Properties predicted by machine learning (not first-principles results):

BaPbTeO6 in P312
functional: ML-HSE
electronic part of the relative permittivity (ε_el): 3.4

monolayer MoSi2N4 on Ag(110)
functional: ML-r²SCAN+rVV10
W_ad (unrelaxed): 0.4 J/m2

amorphous Al2O3–Sc3Nb interface
functional: ML-r²SCAN
remark: a learned potential made the glass
W_sep (unrelaxed): 4.4 J/m2

Zr-Ti-O glass (cation ratio Zr:Ti = 93:7)
functional: ML-r²SCAN
remark: a learned potential made the glass
low-frequency dielectric constant: 24

Sc3Mg2Tc in P-3m1, (0001) surface
functional: ML-r²SCAN+rVV10
γ_surf: 1.3 J/m2

Ba2N2S6 in P2_1/c
functional: ML-r²SCAN
ε_∞ (r2SCAN): 4.2

Hf6Ta4Se5S10 in C2/m, Hf migration by the interstitial mechanism, path: the easiest
functional: ML-r²SCAN+rVV10 on a learned potential's paths
E_mig: 1.7 eV

amorphous ZrO2–crystalline SiNb interface
functional: ML-r²SCAN
remark: a learned potential made the glass
W_sep (unrelaxed): 1.9 J/m2

RhPdPt2 in R-3m
functional: ML-r²SCAN
formation enthalpy: 0.0 eV/atom

Ba4Li2HfI2O14 in P-1
functional: ML-HSE
estimated energy band gap: 4.4 eV

BaV(PO4)2 in P1
functional: ML-r²SCAN+U
remark: without LO-TO splitting
highest phonon wavenumber at q = 0 (without LO–TO splitting): 1173 cm⁻¹

NaCrSeS in R3m, S vacancy
functional: ML-HSE
remark: further charges may be stable
(+/0) defect level above the top of the valence band: 1.1 eV

ScZn4SnAs5 in P-1
functional: ML-r²SCANh
electronic part of the relative permittivity (ε_el): 13

Ba3CdTe5 in P63/m
functional: ML-r²SCAN+rVV10
formation enthalpy: -1.5 eV/atom

MnF3 in P2/m
functional: ML-r²SCAN+U+rVV10
conduction-band effective mass: 1.7 m_0

HfSc on amorphous ZrO2
functional: ML-r²SCAN
remark: a learned potential made the glass; this method failed a lab check
effective work function: 3.6 eV

Ga4SiC4 in P6_3mc
functional: ML-r²SCAN+rVV10
estimated energy band gap: 1.0 eV

CoSi2(111) contact to single-layer SnO
functional: ML-r²SCAN+rVV10 with HSE06 band edges
remark: this method failed a lab check
Schottky barrier Φ_n: 1.6 eV

In5GeBiAs3 in Cm, (010) face
functional: ML-r²SCAN
γ_surf: 0.5 J/m2

Ru2SiO6 in P-421m, (001) surface
functional: ML-r²SCAN
workfunction: 5.7 eV

NaLiTe in P4/nmm, N on Te's site
functional: ML-r²SCAN+rVV10 with HSE06 band edges
remark: further charges may be stable
acceptor ionization energy (0/-): 1.4 eV

orthorhombic CuSe2(010)/cubic AlAs(110) interface
functional: ML-r²SCAN+rVV10
remark: this method failed a lab check
ideal work of separation (W_sep): 0.8 J/m2

YPt2/Si(111) metal-semiconductor junction, with Al segregated at the interface
functional: ML-r²SCAN
interfacial energy γ: -0.2 J/m2

AlZnCuTe2Se7 in P-1
functional: ML-r²SCAN
estimated energy band gap: 0.4 eV